Machine-learning estimates, not calculations

| Crystal | Functional | Remark | Result |
|---|---|---|---|
| P6/mmm ZrB2(0001) on Pm-3m ScPt3(111) | ML-r2SCAN+rVV10 | - | work of separation per unit area 5 J/m² |
| Fm-3m Ag(100) deposited on P6_3/mmc LaSeF(10-10) | ML-r2SCAN+rVV10 | this method failed a lab check: work of separation | work of separation per unit area 0.4 J/m² |
| Ce(111) on SrSnO3(001) (orthorhombic perovskite structure) | ML-r2SCAN+rVV10 | this method failed a lab check: a work of adhesion's change between two substrates | interface separation energy 3.7 J/m² |
| R-3m TlBiTe2(01-12) deposited on I4/mmm Ca4As2O(101) | ML-r2SCAN+rVV10 | - | work of separation per unit area 0.9 J/m² |
| Fd-3m ZrW2(110) deposited on F-43m CuBr(100) | ML-r2SCAN+rVV10 | this method failed a lab check: work of separation | work of separation per unit area 2.3 J/m² |
| Pm-3m HoTl(110) deposited on R-3c NdAlO3(10-14) | ML-r2SCAN+rVV10 | this method failed a lab check: work of separation | work of separation per unit area 1.9 J/m² |
| P2_1/m PbTi3O7(101) deposited on Fm-3m PbSe(111) | ML-r2SCAN+rVV10 | - | work of separation per unit area 0.4 J/m² |
| Fm-3m TaN(100) deposited on I4/mcm RbN3(001) | ML-r2SCAN+rVV10 | this method failed a lab check: work of separation | work of separation per unit area 0.9 J/m² |
| Pm-3m Ni3Ge(111) deposited on P-3m1 SiTe2(0001) | ML-r2SCAN+rVV10 | - | work of separation per unit area 1.6 J/m² |
| Pmmn Ag3Sn(001) deposited on P6_3/mmc LiO(10-12) | ML-r2SCAN+rVV10 | this method failed a lab check: work of separation | work of separation per unit area 1.1 J/m² |
| In(101) on MoSi2(110) (molybdenum disilicide structure) | ML-r2SCAN+rVV10 | this method has passed no lab check, and failed one on pairs that react | interface separation energy 1.6 J/m² |
| P4/nmm AgLaOS(001) deposited on Fd-3m Ge(110) | ML-r2SCAN+rVV10 | - | work of separation per unit area 1.2 J/m² |